Estimated by a model fitted to DFT

With surrogate HSE06, we obtain for the O_i defect as a nearest neighbour of substitutional Ga on the Ge site in germanium a reaction energy gain for Ga_Ge(-1) + O_i(0) → Ga_Ge–O_i(-1) of 0.12 eV. Calculations on the nearest-neighbour configuration of an interstitial H atom and the N_i defect in 2H-MoS2 (P63/mmc) with ML-estimated HSE06 yield a binding energy (positive if they attract) (H_i(+1) + N_i(-1) → H_i–N_i(0)) of 2.3 eV.